# Learned estimates of DFT results (not first-principles results)

ML-r2SCAN+rVV10 with HSE06 band edges run on LaSeF(0001) [P63/mmc] on Mg3P2O8(011) [P21/c] finished: valence band discontinuity ΔE_v (positive if higher in LaSeF) = 3.17 eV
ML-r2SCAN+rVV10 with HSE06 band edges run on Cs2ZrCl6(111) [Fm-3m] on Ba2MgWO6(111) [Fm-3m] finished: valence band discontinuity ΔE_v (positive if higher in Cs2ZrCl6) = -2.47 eV
ML-r2SCAN+rVV10 with HSE06 band edges run on CaSnO3(10-14) [R-3] on BiCuS2(001) [Pnma] finished: valence band discontinuity ΔE_v (positive if higher in CaSnO3) = -2.35 eV
ML-r2SCAN+rVV10 with HSE06 band edges run on As2S3(010) [P21/c] on Rb2O(110) [Fm-3m], fit 2 finished: valence band discontinuity ΔE_v (positive if higher in As2S3) = -1.28 eV